Learned estimates of DFT results for possibly hypothetical materials (not first-principles results)

We ran ML-r²SCAN on AgZn8Li7As8 [R-3, no. 148] and found that its bulk modulus K is 59 GPa. We ran ML-r²SCAN with HSE06 band edges on H in an interstitial position in InLiGe [F-43m, no. 216] (in the growth regime where the defect forms most readily) (remark: further charges may be stable) and found that its defect formation enthalpy with the Fermi energy at midgap is 1.68 eV. We ran ML-r²SCAN on melt-quenched amorphous 38.9Al2O3-61.1SiO2 (mol%) (remark: a learned potential made the glass) and found that its DC dielectric constant is 6.06. We ran ML-r²SCAN+rVV10 on a Pd(111)/RuB2(110) (ruthenium diboride structure) stack (remark: this method failed a lab check) and found that its work of separation (WoS) is 4.13 J m⁻². We ran ML-r²SCAN+rVV10 on a TiAl(101)/ZrC(110) (rock salt structure) stack (remark: this method failed a lab check) and found that its work of separation (WoS) is 4.28 J m⁻². When CsKGeS2 [C2] is calculated with ML-HSE06, the predicted energy gap is 2.61 eV. We ran ML-r²SCAN on Mn2NiMg [I-4m2] and found that its unscreened plasma frequency is 3.39 eV. When amorphous Ge53Se47 is calculated with ML-r²SCAN+D3 (remark: a learned potential made the glass), the formation energy per atom (ΔE_f) is -0.09 eV atom⁻¹.